Learned estimates of DFT results (not calculations).

[ML-r2SCAN + SOC] CsTl2CuH18C22O8 in C2/m: spin-splitting coefficient αVB = 0.0000 eV Å
[ML-r2SCAN + SOC] C6H6CaN8O4 in C2/c: spin-splitting coefficient αVB = 0.0000 eV Å
[ML-r2SCAN + SOC] N6H11Br5OZr in P-1: spin-splitting coefficient αVB = 0.0000 eV Å
[ML-r2SCAN + SOC] LiNF in P21/c: spin-splitting coefficient αVB = 0.0000 eV Å
[ML-r2SCAN + SOC] AuInTe2 in P42/m: spin-splitting coefficient αVB = 0.0000 eV Å
[ML-r2SCAN + SOC] C13H10OClAs2PdS in P-1: spin-splitting coefficient αVB = 0.0000 eV Å
[ML-r2SCAN + SOC] Mg3WP4 in Pca21: spin-splitting coefficient αVB = 0.1016 eV Å
[ML-r2SCAN + SOC] Ag2In2Se3S in C2: spin-splitting coefficient αVB = 0.3188 eV Å
[ML-r2SCAN + SOC] Ba20Pa2Nb2Pb3O36 in P1: spin-splitting coefficient αVB = 0.1000 eV Å
[ML-r2SCAN + SOC] Rb2CaSnBr6 in Pmm2: spin-splitting coefficient αVB = 0.1353 eV Å
[ML-r2SCAN + SOC] CaSiGeO5 in P21/c: spin-splitting coefficient αVB = 0.0000 eV Å
[ML-r2SCAN + SOC] AgBSe2 in C2/m: spin-splitting coefficient αVB = 0.0000 eV Å